At the ML-DFT-r2SCAN level, Al3VZr2 in Cmcm shows a C66 of 89.9 GPa. According to ML-DFT-r2SCAN, U5Re2O12 in C2/m has a C66 of 61.2 GPa. According to ML-r²SCAN+U, BiCr4As3O12 in P21/m has a C66 of 55.9 GPa. At the ML-DFT-r2SCAN level, Al3Ru4Ge in Pmmm shows a C66 of 126.6 GPa. At the ML-DFT-r2SCAN level, La6Zn12Pd19Pt9 in P-4m2 shows a C66 of 46.5 GPa. According to ML-DFT-r2SCAN, Hf2Y2N3 in C2/m has a C66 of 116.1 GPa. According to ML-DFT-r2SCAN, ordered SiSe1.2S0.8 in I-4 has a C66 of 6.8 GPa. At the ML-DFT-r2SCAN level, Ag2Mg10La in Fmmm shows a C66 of 26.0 GPa. According to ML-DFT-r2SCAN, Au3Si in I4/mmm has a C66 of 30.9 GPa. According to ML-DFT-r2SCAN, LaAlV2Nb2 in P4mm has a C66 of 49.4 GPa. At the ML-DFT-r2SCAN level, Zn3Ni2Ca2 in C2/m shows a C66 of 27.4 GPa. According to ML-r²SCAN+U, MgYO3 in P21/c has a C66 of 80.1 GPa. At the ML-DFT-r2SCAN level, Pt4Cr2Si in I4/mmm shows a C66 of 123.3 GPa. At the ML-DFT-r2SCAN level, IrCeC2 in Cc shows a C66 of 60.4 GPa. At the ML-DFT-r2SCAN level, Ba2CaPtO6 in P21/c shows a C66 of 57.1 GPa. According to ML-DFT-r2SCAN, AlPd4Ti in P4/mmm has a C66 of 83.0 GPa. At the ML-r²SCAN+rVV10 level, B13H18O2 in P-1 shows a C66 of 5.7 GPa. At the ML-r²SCAN+rVV10 level, AlY5Te4 in I4/m shows a C66 of 36.9 GPa. At the ML-r²SCAN+rVV10 level, ZnSnGaAsSe3 in P1 shows a C66 of 32.5 GPa. At the ML-r²SCAN+rVV10 level, Ga2S3 in Imm2 shows a C66 of 11.3 GPa. According to ML-DFT-r2SCAN, Ni3MgO6 in C2/m has a C66 of 93.1 GPa. According to ML-DFT-r2SCAN, YNiIr2 in I4/m has a C66 of 71.1 GPa. According to ML-DFT-r2SCAN, InBa2Ge7 in P-4m2 has a C66 of 24.3 GPa. According to ML-r²SCAN+rVV10, NaCa2Al4(CO3)4(OH)8Cl in P4/nmm has a C66 of 44.6 GPa. According to ML-DFT-r2SCAN, NpAsTe in P21/m has a C66 of 44.5 GPa. According to ML-DFT-r2SCAN, Al2Ir2MgCrTi2 in P-4m2 has a C66 of 68.2 GPa. According to ML-DFT-r2SCAN, Pt2InSi2 in P4/nmm has a C66 of 42.6 GPa. At the ML-r²SCAN+rVV10 level, AlSiAs in Imm2 shows a C66 of 37.7 GPa. According to ML-DFT-r2SCAN, Ga3Zn5Sr2 in P-4m2 has a C66 of 26.2 GPa. According to ML-DFT-r2SCAN, CoNa2MgC in P4/mmm has a C66 of 10.7 GPa. According to ML-DFT-r2SCAN, Sc2GeGa2 in P4/mbm has a C66 of 60.0 GPa. At the ML-r²SCAN+rVV10 and r²SCAN level, BaSrZnP2 in Cmc21 shows a C66 of 39.3 GPa.